Properties predicted by machine learning for possibly hypothetical materials (not calculations):

With ML-r2SCAN, we obtain for triclinic Ir2Cu2Zn3 (P-1, #2) a plasmonic quality factor −ε_1/ε_2 at 633 nm of 0.20.
Calculations on tetragonal SrRhPdSi2 (I-4m2, #119) with ML-r2SCAN yield a plasmonic quality factor −ε_1/ε_2 at 633 nm of 0.49.
Calculations on PdTi5Zn7 (Imm2) with ML-r2SCAN yield a plasmonic quality factor −ε_1/ε_2 at 633 nm of 0.09.
With ML-r2SCAN, we obtain for monoclinic V2Ni3Si (Cm, #8) a plasmonic quality factor −ε_1/ε_2 at 633 nm of 0.03.
Calculations on tetragonal Sr2PtCr4Zn3 (P-4m2, #115) with ML-r2SCAN yield a plasmonic quality factor −ε_1/ε_2 at 633 nm of 0.22.
With ML-r2SCAN, we obtain for orthorhombic MnPd14Zn (Amm2, #38) a plasmonic quality factor −ε_1/ε_2 at 633 nm of 0.64.
Calculations on orthorhombic Pr2AlZn2Ag10Ir2 (Pmmm, #47) with ML-r2SCAN yield a plasmonic quality factor −ε_1/ε_2 at 633 nm of 0.53.
Calculations on hexagonal BaZn5 (P6/mmm, #191) with ML-r2SCAN yield a plasmonic quality factor −ε_1/ε_2 at 633 nm of 0.18.
Calculations on triclinic MgHfMn2 (P1, #1) with ML-r2SCAN yield a plasmonic quality factor −ε_1/ε_2 at 633 nm of 0.11.
Calculations on trigonal Si7Ga2 (P-31m, #162) with ML-r2SCAN yield a plasmonic quality factor −ε_1/ε_2 at 633 nm of 0.06.
Calculations on orthorhombic In4Ag9Pd8Au3 (Fmmm, #69) with ML-r2SCAN yield a plasmonic quality factor −ε_1/ε_2 at 633 nm of 0.87.
Calculations on tetragonal La2MgNi4Si3 (P-4m2, #115) with ML-r2SCAN yield a plasmonic quality factor −ε_1/ε_2 at 633 nm of 0.10.
With ML-r²SCAN+rVV10, we obtain for monoclinic Sb2Te6P8Au5 (Cm, #8) a plasmonic quality factor −ε_1/ε_2 at 633 nm of 0.01.
Calculations on orthorhombic La5Mg12ScZn3Ag3 (F222, #22) with ML-r2SCAN yield a plasmonic quality factor −ε_1/ε_2 at 633 nm of 0.67.
With ML-r2SCAN, we obtain for monoclinic I2Pd2In (C2/c, #15) a plasmonic quality factor −ε_1/ε_2 at 633 nm of 0.02.
With ML-r2SCAN, we obtain for KAu2Bi (Fm-3m) a plasmonic quality factor −ε_1/ε_2 at 633 nm of 0.17.